Surrogate-model predictions

| Compound | Theory | Remark | Work of separation [J m-2] |
|---|---|---|---|
| hexagonal Re(10-10) deposited on orthorhombic PbCl<sub>2</sub>(100) | ML-predicted r2SCAN+rVV10 | this method failed a lab check: work of separation | 1.31 |
| cubic Ti<sub>3</sub>InN(100) deposited on orthorhombic Ca<sub>2</sub>Ge(100) | ML-predicted r2SCAN+rVV10 | this method failed a lab check: work of separation | 2.14 |
| orthorhombic Hf<sub>3</sub>AlN(010) deposited on cubic Au(110) | ML-predicted r2SCAN+rVV10 | - | 4.25 |
| hexagonal Co(0001) deposited on cubic LuPd(110) | ML-predicted r2SCAN+rVV10 | - | 3.12 |
| tetragonal Cu<sub>2</sub>HgSiTe<sub>4</sub>(001) deposited on cubic ZnTe(100) | ML-predicted r2SCAN+rVV10 | - | 0.8 |
| tetragonal SrGa<sub>4</sub>(103) deposited on W(110) [Im-3m] | ML-predicted r2SCAN+rVV10 | - | 3.07 |
| orthorhombic TaB(111) deposited on orthorhombic YSi(111) | ML-predicted r2SCAN+rVV10 | - | 3.42 |
| trigonal La<sub>2</sub>O<sub>3</sub>(0001) deposited on hexagonal InN(0001)A | ML-predicted r2SCAN+rVV10 | - | 2.03 |
| P-3m1 Sc2C(01-11) on C2/m HgCdO2(100) | ML-predicted r2SCAN+rVV10 | this method failed a lab check: work of separation | 5.9 |
| cubic LaS(100) deposited on hexagonal PtSb(10-10) | ML-predicted r2SCAN+rVV10 | - | 1.48 |
| cubic Na(100) deposited on orthorhombic Rb<sub>2</sub>S<sub>3</sub>(100) | ML-predicted r2SCAN+rVV10 | this method failed a lab check: work of separation | 1.22 |
| cubic ZrC(100) deposited on rhombohedral AgInO<sub>2</sub>(01-12) | ML-predicted r2SCAN+rVV10 | this method failed a lab check: work of separation | 2.02 |
| cubic RhSi(100) deposited on trigonal Nd<sub>2</sub>O<sub>3</sub>(0001) | ML-predicted r2SCAN+rVV10 | this method failed a lab check: work of separation | 1.26 |
| cubic PbTiO<sub>3</sub>(110) deposited on tetragonal AgAuF<sub>4</sub>(100) | ML-predicted r2SCAN+rVV10 | - | 0.72 |
| cubic Cs<sub>2</sub>TeBr<sub>6</sub>(100) deposited on cubic KI(100) | ML-predicted r2SCAN+rVV10 | - | 0.14 |
| Cmc21 MoP2(021) on Fm-3m ThSe(100) | ML-predicted r2SCAN+rVV10 | - | 1.9 |
| hexagonal AlB<sub>2</sub>(10-11) deposited on hexagonal NbAu<sub>2</sub>(10-11) | ML-predicted r2SCAN+rVV10 | - | 2.81 |
| Cmc21 WP2(010) on P4/mbm YB4(110) | ML-predicted r2SCAN+rVV10 | - | 2.47 |
| SnO(001) covered by Sr(111) | ML-predicted r2SCAN+rVV10 | this method failed a lab check: a work of adhesion's change between two substrates | 0.58 |
| cubic YMg(100) deposited on hexagonal Ti<sub>3</sub>AlC<sub>2</sub>(0001) | ML-predicted r2SCAN+rVV10 | - | 2.64 |
| rhombohedral PtTe(0001) deposited on hexagonal CdS(10-10) | ML-predicted r2SCAN+rVV10 | this method failed a lab check: work of separation | 0.49 |
| tetragonal BaHI(001) deposited on InSe(0001) [P6<sub>3</sub>/mmc] | ML-predicted r2SCAN+rVV10 | - | 0.18 |
| cubic BaNbO<sub>3</sub>(100) deposited on cubic BaMoO<sub>3</sub>(110) | ML-predicted r2SCAN+rVV10 | - | 1.72 |
| I-42d ZnSnAs2(110) on P42/mnm TiO2(101) | ML-predicted r2SCAN+rVV10 | - | 0.56 |